ML estimates for real and hypothetical materials.

We ran ML-HSE on a fluorine substitutional on oxygen (F_O) in ScVO4 (Cmcm) (remark: further charges may be stable) and found that its transition level above valence band (0/-1) is 4.51 eV.
When Si on Mg's site in Ca4MgSi2As6 (Fddd) is calculated with ML-r2SCAN with HSE06 band edges (remark: further charges may be stable), the transition level above valence band (0/-1) is 1.28 eV.
We ran ML-r2SCAN with HSE06 band edges on O vacancy in LaAlO3 (Cmcm) (remark: further charges may be stable) and found that its transition level above valence band (0/-1) is 5.85 eV.
When a chlorine substitutional on oxygen (Cl_O) in MgSeO3 (Pnma) is calculated with ML-r2SCAN with HSE06 band edges (remark: further charges may be stable), the transition level above valence band (0/-1) is 4.05 eV.
We ran ML-r2SCAN+rVV10 with HSE06 band edges on a cadmium-on-selenium antisite defect (Cd_Se) in ordered Mg0.5Cd0.5Se (I-42d) (remark: further charges may be stable) and found that its transition level above valence band (0/-1) is 2.71 eV.
When a beryllium substitutional on boron (Be_B) in BAsO4 (P3121) is calculated with ML-DD-RSH-CAM (remark: further charges may be stable), the transition level above valence band (0/-1) is 2.75 eV.
We ran ML-r2SCAN+rVV10 with HSE06 band edges on a palladium vacancy (V_Pd) in Mg8Hg3PdS12 (P1) (remark: further charges may be stable) and found that its transition level above valence band (0/-1) is 0.98 eV.
We ran ML-r2SCAN+rVV10 with HSE06 band edges on a rubidium-on-sulfur antisite defect (Rb_S) in RbAgZrS3 (P42/mmc) (remark: further charges may be stable) and found that its transition level above valence band (0/-1) is 1.38 eV.